Estimated by a model fitted to DFT

Crystal & Method & Remark & Interfacial work of separation [J m⁻²] \\
\hline
β-DyH2 (110)/cubic LaRh2 (100) interface & ML-r2SCAN+rVV10 & - & 2.44 \\
β-Mn-type Mo3Al2C (100)/ferroelectric orthorhombic HfO2 (100) interface & ML-r2SCAN+rVV10 & this method failed a lab check: work of separation & 2.29 \\